Neural-network predictions for materials that may not exist (not calculations).

interface between CdCu and a-ZrO2
functional: ML-r2SCAN meta-GGA
remark: a learned potential made the glass; this method failed a lab check
effective work function: 3.92 eV

Ti3Al on amorphous HfO2
functional: ML-r2SCAN meta-GGA
remark: a learned potential made the glass; this method failed a lab check
effective work function: 3.57 eV

interface between crystalline W3Ta and a-HfO2, with 4.5 O/nm² at the interface
functional: ML-r2SCAN meta-GGA
remark: a learned potential made the glass; this method failed a lab check
effective work function: 4.04 eV

interface between crystalline TaV and a-HfO2, with 7 O/nm² at the interface
functional: ML-r2SCAN meta-GGA
remark: a learned potential made the glass; this method failed a lab check
effective work function: 4.15 eV

interface between HfPd and a-Al2O3
functional: ML-r2SCAN meta-GGA
remark: a learned potential made the glass; this method failed a lab check
effective work function: 3.89 eV

interface between crystalline Ta3Zn and a-Al2O3, with 4.5 O/nm² at the interface
functional: ML-r2SCAN meta-GGA
remark: a learned potential made the glass; this method failed a lab check
effective work function: 4.01 eV

interface between Zr3Cr and a-Al2O3
functional: ML-r2SCAN meta-GGA
remark: a learned potential made the glass; this method failed a lab check
effective work function: 3.64 eV

BaSi3 on amorphous ZrO2 with 4.5 O/nm² between them
functional: ML-r2SCAN meta-GGA
remark: a learned potential made the glass; this method failed a lab check
effective work function: 3.67 eV

interface between crystalline Nb3W and a-SiO2
functional: ML-r2SCAN meta-GGA
remark: a learned potential made the glass; this method failed a lab check
effective work function: 4.01 eV

interface between crystalline TaN and a-HfSiO4
functional: ML-r2SCAN meta-GGA
remark: a learned potential made the glass; this method failed a lab check
effective work function: 4.97 eV

interface between crystalline MoTa and a-HfSiO4
functional: ML-r2SCAN meta-GGA
remark: a learned potential made the glass; this method failed a lab check
effective work function: 4.23 eV

interface between CdTi and a-Al2O3, with 4.5 O/nm² at the interface
functional: ML-r2SCAN meta-GGA
remark: a learned potential made the glass; this method failed a lab check
effective work function: 3.96 eV